Estimates, from a fitted model

For each compound: ML-estimated thermal conductivity [W/(m K)]; ML-estimated atomic volume [Å³]; ML-estimated bulk modulus [GPa]; ML-estimated Debye θ [K]
Ag2HgGeSe4 (I222, #23): 0.39 26 42.9 159
Cs0.15Rb0.85Cl: 1.3 36 16.7 163
InNi2Sb2: 31 18.9 92 248
Ga2S5: 2.3 22 25.9 271
K2Pd2SnF8: 1.2 16.1 40.3 258
LiTbTe2: 1.4 29 33.6 200
SnPtP2: 7.9 19.0 128 288
Rb3Bi2I6Cl3: 0.24 41 13.6 122
CrN0.63Sb0.37: 6.3 12.2 146 426
CuH4Ge2Se2Li2O2: 1.4 14.9 24.2 260
CsSe3: 0.61 34 12.0 129
HfCoAs: 6.3 14.9 176 374
Zr0.25Hf0.75Se5: 2.6 26 25.8 160
Rb2Ta2P2S11: 1.1 26 17.9 188
NiCo2S2.74Se1.26: 4.6 15.2 108 364
Ba(BiTe2)2 (Pnma): 0.65 36 32.1 159
AgBiS0.01Se0.99O: 0.57 19.1 75 210
Eu0.5Ca0.5Cl2: 1.3 26 35.2 233
CaSnAs2: 2.6 27 47.4 225
CoSe3: 3.3 18.6 84 328
Ce5Mg2Sb2As3: 1.2 28 63 231
VSiTe3: 1.4 27 36.5 216
Tl3Ge2Rh3Se8: 0.73 24 35.1 169
CaGa2GeS6: 1.3 22 43.4 292
KNiBr3: 1.0 28 19.5 159
Zn0.3Ca2.658Mn0.003Fe0.099Al1.94Si3O12: 5.7 10.4 165 773
CsCuBi2SF8: 0.60 17.4 32.9 207
Ce0.93La0.07O1.885 (Fm-3m): 9 13.6 197 450
Al0.67In0.33As: 8 24 72 324
NaTl2Br3: 0.36 32 18.0 125
Na2TlI3: 0.42 36 14.7 126
ZrCrSi: 13 15.8 142 475